Estimated by a model fitted to DFT

1. Ta5B6(010) [Cmmm] on a CaCd2Sb2(10-11) [P-3m1] substrate: surrogate r2SCAN+rVV10 (remark: this method failed a lab check: work of separation) work of separation W_sep 1.43 J m-2
2. CoSi2(110) [Fm-3m] on a ScSi(010) [Cmcm] substrate: surrogate r2SCAN+rVV10 work of separation W_sep 2.57 J m-2
3. P6/mmm ScB2(0001) on R-3m TlBiTe2(0001): surrogate r2SCAN+rVV10 (remark: this method failed a lab check: work of separation) work of separation W_sep 1.75 J m-2
4. I4/mmm MoSi2(110) on Fm-3m Co(111): surrogate r2SCAN+rVV10 work of separation W_sep 4.23 J m-2